Properties predicted by machine learning for materials that may not exist (not calculations).

- FeB-type ThSi: ML-r2SCAN r.m.s. Fermi speed 3.5 ×10⁵ m/s
- tetragonal BaGe2 [I4/mmm]: ML-r2SCAN r.m.s. Fermi speed 5.8 ×10⁵ m/s
- rhombohedral ZnCa8Pd6 [R-3]: ML-r2SCAN r.m.s. Fermi speed 5.0 ×10⁵ m/s
- rhombohedral Ni3Li2S2 [R-3m]: ML-r2SCAN r.m.s. Fermi speed 3.2 ×10⁵ m/s
- YRhGa4 [Cmcm]: ML-r2SCAN r.m.s. Fermi speed 7.2 ×10⁵ m/s
- monoclinic Ba2Rh2Ga [C2/c]: ML-r2SCAN r.m.s. Fermi speed 3.9 ×10⁵ m/s
- cubic TiTaNbIr [F-43m]: ML-r2SCAN r.m.s. Fermi speed 4.6 ×10⁵ m/s
- orthorhombic Sc3Zn11 [Immm]: ML-r2SCAN r.m.s. Fermi speed 4.9 ×10⁵ m/s